1. barium vanadium fluoride (BaV2F12) [P-1]: ML-r²SCAN G 12 GPa
2. Np2Mn4Fe8Co intermetallic [I-42m]: ML-r²SCAN unscreened plasma frequency 2.2 eV
3. magnesium manganese phosphide (MgMn4P2) [Cmmm], (0 6 1) slab: ML-r²SCAN surface formation energy 1.1 J m⁻²
4. yttrium aluminum sulfide (YAl3S6) [Cmcm]: ML-r²SCAN electronic contribution to the dielectric constant from r2SCAN 5.0
5. amorphous SiO2/HfO2 interface modified by an oxide layer of 75 at.% Sm and 25 at.% Al on a cation basis: ML-r²SCAN (remark: a learned potential made the glass; this method failed a lab check; the HfO2 is largely crystalline) ΔVt -0.39 V
6. NbRu5Ga4 intermetallic [P4/mmm]: ML-HSE06 estimated band gap Eg 0.0 eV
7. amorphous SiO2/HfO2 interface modified by an oxide layer of 50 at.% Gd and 50 at.% Sm on a cation basis: ML-r²SCAN (remark: a learned potential made the glass; this method failed a lab check; the HfO2 is largely crystalline) ΔVt -0.48 V
8. MnRu3Si4 [R-3m]: ML-r²SCAN ρ(300 K) 12 μΩ·cm
9. beryllium indium selenide (BeIn2Se4) [P-42m]: ML-r2SCAN+rVV10 average electron effective mass 0.18 mₑ
10. radium zinc oxide (Ra3ZnO4) [Cmmm], F incorporated on the O sublattice: ML-r2SCAN with HSE06 band edges (remark: further charges may be stable) (+/0) charge transition level above the VBM 2.7 eV
11. CaFe2O4-type SrY2O4 (100)/thortveitite-type In2Si2O7 (010) heterojunction: ML-r2SCAN+rVV10 with HSE06 band edges valence band lineup (SrY2O4 measured from In2Si2O7) 1.1 eV
12. In3PO4 [P6_3], Sn incorporated on the In sublattice: ML-HSE06 (remark: further charges may be stable) (+/0) charge transition level above the VBM 0.7 eV
13. Ir (001) on La-terminated La2SiO5 (010) (X1 oxyorthosilicate type): ML-r2SCAN+rVV10 with HSE06 band edges electron Schottky barrier 3.1 eV
14. Cu3Au (111) on Sc2Si2O7 (110) (thortveitite type): ML-r2SCAN+rVV10 with HSE06 band edges electron Schottky barrier 2.1 eV
15. PdGe2F8 [C2/m]: ML-r2SCAN+rVV10 hole effective mass 8 mₑ
16. MnTeSe4 [C2/m]: ML-r2SCAN+rVV10 formation energy -0.3 eV per atom
17. Ag(111) on Nb2O5(111) (B-type pentoxide structure): ML-r2SCAN+rVV10 (remark: this method failed a lab check) separation work 0.7 J m⁻²
18. Cs6Rb2HfTiO8 [Pc]: ML-r²SCAN directionally averaged lattice thermal conductivity κl at 300 K for a monoisotopic composition (Peierls–Boltzmann equation, r2SCAN) 0.5 W/(m K)
19. amorphous Se93Mg7 oxynitride with 22% N: an ML model of a learned potential mass density 3.8 g/cc
20. NaF·2H2O [Pmc21]: ML-r2SCAN and r2SCAN+rVV10 high-frequency dielectric constant 1.9
21. ScTl3VSn6WO4 [Fmm2]: ML-r2SCAN+U incompressibility 48 GPa
22. gallium zirconium niobium oxide (Ga3ZrNbO9) [P2_1]: ML-r²SCAN formation energy -2.6 eV per atom
23. BaCuGa intermetallic [P-1]: ML-PBEsol with spin–orbit coupling ρ(300 K) 90 μΩ·cm
24. Cu3Ga gate electrode on amorphous Al2O3, interfacial oxygen 2 nm⁻²: ML-r²SCAN (remark: a learned potential made the glass; this method failed a lab check) effective gate work function φm,eff 4.7 eV
25. LaZn5 on an AlP (001) substrate: ML-r2SCAN with HSE06 band edges (remark: this method failed a lab check) electron Schottky barrier 0.4 eV
26. ZrFe15Si9Pb3 [Fm-3m]: ML-r²SCAN unscreened plasma frequency 1.7 eV
27. Gd2Au2In intermetallic [Cmcm]: ML-GGA-PBEsol G 30 GPa
28. non-crystalline La13.3Si9.6Ta8.2Hf3.1O65.8: ML-r²SCAN (remark: a learned potential made the glass) static relative permittivity 16
29. PaRh3Zn2 intermetallic [P2_1/m]: ML-r²SCAN incompressibility 169 GPa
30. Sc3AsRb3(1 0 0) slab [P2_1/m]: ML-r2SCAN+rVV10 vacuum work function 2.3 eV
31. LaMg2AsO6 [R-3]: ML-r²SCAN estimated band gap Eg 4.6 eV
32. iridium monophosphide [P6_3/mmc]: ML-r2SCAN, quasi-harmonic to first order αV/3 at 300 K (r2SCAN) 8 ppm/K